Estimates, from a fitted model

Columns: ML-estimated highest optical phonon frequency [cm-1]; ML-estimated tensile modulus [gigapascals]; ML-estimated atomic volume Ω [Å³ per atom]; ML-estimated Debye temperature [kelvin]; ML-estimated bulk modulus [GPa]
FeNaAsHO5 | 1733 99 11.18 453 73
Eu2MnNiO6 | 633 191 11.06 414 170
CoTe (cobalt(II) telluride) | 236 113 17.90 266 80
YNaRb2Cl6 | 287 26.6 29.7 208 20
S3OI2 | 943 16.9 30.0 138 11
P4mm PbSn0.3Ti0.7O3 | 767 113 13.16 304 90
NaSc4Zn2BiSe10 | 287 61 24.0 230 55
P21/m SrN3P3O13 | 1599 39.0 13.91 326 26
Ga0.36C5.64Cl6 | 1509 11.3 20.1 183 10
Cu0.58Ni0.42 | 288 170 11.37 389 160
NaHo0.8Yb0.2O2 | 571 148 13.51 416 100
SmLiO2 | 563 136 12.99 413 110
CIAs | 1394 15.6 31.1 128 10
Pnma BaSi1.8Ge0.2 | 469 64 28.3 297 33
P4/mmm LiZr2H | 988 90 15.96 324 74
P21/c Ag2GeH6 | 2203 27.2 11.27 219 24
HfMo1.2S0.8O8 | 1205 91 14.31 350 65
Ba2MgCrO6 | 768 158 13.25 444 120
Bi2Sr | 118 46.0 33.4 148 40
K4CaZn3P4 | 324 60 24.7 308 36
R-3m K4SnP2 | 322 22.8 34.6 208 19
SnW0.99Te0.01O4 | 889 88 14.01 290 59
Ca0.92Mg0.08CuO2 | 612 159 11.90 465 100
W4AgRb7O16 | 992 35.4 19.36 205 34
Sc0.75Al2.25InB4O12 | 1353 241 9.09 723 180
Cu2PbSeO6 | 903 75 13.45 292 60
Re2Yb5N7 | 625 222 12.75 354 200
Pb2OsCaS6 | 388 55 22.6 204 49
DyP2H8C2NO8 | 2993 38.4 9.81 345 31
Hf0.99Zr0.01GeO4 | 807 273 10.33 544 250
Mg3NiTe7Pb2O21 | 791 83 14.36 300 54
AlInCu2Te4 | 311 57 28.2 211 48